Surrogate-model predictions

Al$_{2}$O$_{3}$ [R-3c, rhombohedral], diffusion of interstitial Re, corundum, doubly positive by ML-r²SCAN -> migration barrier 3.5 eV
ZrO$_{2}$ [P2$_{1}$/c, monoclinic], diffusion of interstitial Lu, monoclinic, singly positive by ML-r²SCAN -> migration barrier 2.38 eV
ZrSiO$_{4}$ [I4$_{1}$/amd, tetragonal], diffusion of interstitial S, zircon-type, doubly negative by ML-estimated HSE06 -> migration barrier 0.39 eV
GaSb, migration of the $\mathrm{Cu_{Ga}}$–$\mathrm{Vac_{Ga}}$ pair, singly positive by surrogate r²SCAN -> migration barrier 1.38 eV
Ge, diffusion of interstitial Si, doubly positive by ML-estimated r²SCAN -> migration barrier 0.98 eV
ZnTe [F-43m], H migration by the interstitial mechanism, zinc-blende, charge +1 by ML-predicted r²SCAN -> migration barrier 0.5 eV
ZnSe, migration of the $\mathrm{C_{Se}}$–$\mathrm{Vac_{Se}}$ pair, doubly negative by ML-predicted r²SCAN -> migration barrier 2.37 eV
Ga2O3 [C2/m], Sb migration by the vacancy mechanism, β-phase, on Ga's site, paired with a vacancy of Ga, charge -3 by ML-predicted r²SCAN -> migration barrier 2.52 eV
CoSi2 [Fm-3m], Ru migration by the vacancy mechanism, fluorite-type, on Si's site, paired with a vacancy of Si by estimated r²SCAN -> migration barrier 2.02 eV
SnO$_{2}$ [P4$_{2}$/mnm, tetragonal], diffusion of interstitial Mo, rutile, net charge +4 by ML-predicted r²SCAN -> migration barrier 1.37 eV
TiN, migration of the $\mathrm{B_{Ti}}$–$\mathrm{Vac_{Ti}}$ pair by surrogate r²SCAN -> migration barrier 2.98 eV
Sc$_{2}$O$_{3}$ [Ia-3, cubic], migration of the $\mathrm{Se_{O}}$–$\mathrm{Vac_{O}}$ pair, bixbyite, net charge 0 by surrogate HSE06 -> migration barrier 3.08 eV
GeO$_{2}$ [P3$_{1}$21, trigonal], diffusion of interstitial C, α-quartz, doubly negative by estimated HSE06 -> migration barrier 2.01 eV
In$_{2}$O$_{3}$ [Ia-3, cubic], diffusion of interstitial C, bixbyite, net charge +4 by estimated r²SCAN -> migration barrier 1.77 eV
InGaAs2 [P-4m2], Hf migration by the interstitial mechanism, ordered zinc-blende, charge +2 by ML-estimated r²SCAN -> migration barrier 1.16 eV
HfO$_{2}$ [P2$_{1}$/c, monoclinic], diffusion of interstitial Ru, monoclinic, triply positive by ML-predicted HSE06 -> migration barrier 3.52 eV
MgO [Fm-3m], Lu migration by the interstitial mechanism, rock-salt, charge +3 by surrogate r²SCAN -> migration barrier 3.31 eV
SiC [P6$_{3}$mc, hexagonal], migration of the $\mathrm{S_{C}}$–$\mathrm{Vac_{C}}$ pair, 4H, doubly positive by ML-predicted r²SCAN -> migration barrier 4.56 eV
CdTe, diffusion of interstitial Ru, triply positive by estimated HSE06 -> migration barrier 0.99 eV
BeO [P6$_{3}$mc, hexagonal], migration of the $\mathrm{Cu_{Be}}$–$\mathrm{Vac_{Be}}$ pair, wurtzite, triply negative by ML-estimated r²SCAN -> migration barrier 1.74 eV
SiGe [F-43m], Al migration by the interstitial mechanism, ordered zinc-blende, charge +3 by estimated r²SCAN -> migration barrier 0.95 eV
Cu2O [Pn-3m], Mn migration by the interstitial mechanism, cuprite, charge +1 by estimated r²SCAN -> migration barrier 0.63 eV
YOF [R-3m, rhombohedral], diffusion of interstitial Si, rhombohedral, net charge +4 by estimated HSE06 -> migration barrier 2.11 eV
C [Fd-3m], O migration by the interstitial mechanism, diamond-cubic, charge -2 by surrogate r²SCAN -> migration barrier 2.47 eV